# A fitted model's guesses for real and hypothetical materials

With ML-r²SCAN, we obtain for SrNaSbSe3 (P1) an electronic band gap at the r2SCAN level without SOC of 1.61 eV.
With ML-r²SCAN, we obtain for W3SeICl6 (P3m1) an electronic band gap at the r2SCAN level without SOC of 1.36 eV.
With ML-r²SCAN, we obtain for Sn3Ca3Se2S3O (Cm) an electronic band gap at the r2SCAN level without SOC of 0.77 eV.
Calculations on YB3H12 (Fm-3c) with ML-r²SCAN yield an electronic band gap at the r2SCAN level without SOC of 4.98 eV.
With ML-r²SCAN, we obtain for TiCaO3 (R3m) an electronic band gap at the r2SCAN level without SOC of 2.89 eV.
With ML-r²SCAN, we obtain for Mo6Th2SrRb2O24 (P-1) an electronic band gap at the r2SCAN level without SOC of 3.87 eV.
Calculations on SrIF (Pmn21) with ML-r²SCAN yield an electronic band gap at the r2SCAN level without SOC of 4.93 eV.
With ML-r²SCAN, we obtain for Fr9AtI2O12 (Imm2) an electronic band gap at the r2SCAN level without SOC of 1.82 eV.
With ML-r²SCAN, we obtain for Al24Sc2Ba7Te4Se40 (P21) an electronic band gap at the r2SCAN level without SOC of 1.95 eV.
Calculations on Mo2O3S (P-6m2) with ML-r²SCAN yield an electronic band gap at the r2SCAN level without SOC of 0.65 eV.
With ML-r²SCAN, we obtain for Ti4Li3SbO12 (R3) an electronic band gap at the r2SCAN level without SOC of 3.39 eV.
Calculations on C16H14BrN3O2 (P1) with ML-r²SCAN yield an electronic band gap at the r2SCAN level without SOC of 3.31 eV.
With ML-r²SCAN, we obtain for Er2Hf3InCu3O9 (Fdd2) (remark: 4f levels left out) an electronic band gap at the r2SCAN level without SOC of 1.34 eV.
Calculations on ScAgGe2S4 (I-42m) with ML-r²SCAN yield an electronic band gap at the r2SCAN level without SOC of 1.18 eV.
Calculations on CaP2 (P21/c) with ML-r²SCAN yield an electronic band gap at the r2SCAN level without SOC of 0.94 eV.
With ML-r²SCAN, we obtain for Cs3Nb2TeO5F9 (P1) an electronic band gap at the r2SCAN level without SOC of 3.90 eV.